Formula  Functional  Remark  Young's modulus [GPa]
Lu0.77Ga0.13Zr0.1O1.55 glass  ML-r2SCAN+rVV10  a learned potential made the glass  121
Hf0.63Sc0.32Si0.05O1.84 glass  ML-r2SCAN+rVV10  a learned potential made the glass  142
glassy Fe0.43Co0.4Ta0.09B0.08  ML-r²SCAN  a learned potential made the glass; the modulus is about 15% above a fully relaxed glass's  162
AlHfOxNy glass (Al:Hf = 81:19, O:N = 80:20)  ML-r2SCAN+rVV10  a learned potential made the glass  170
ZrCaOxNy glass (Zr:Ca = 67:33, O:N = 82:18)  ML-r2SCAN+rVV10  a learned potential made the glass  114
amorphous Hf85Y8La7 oxide  ML-r2SCAN+rVV10  a learned potential made the glass  140
Sr0.41Nb0.24La0.2Si0.15O1.61 glass  ML-r2SCAN+rVV10  a learned potential made the glass  64
Zn0.5Si0.28B0.22O1.39 glass  ML-r2SCAN+rVV10  a learned potential made the glass  69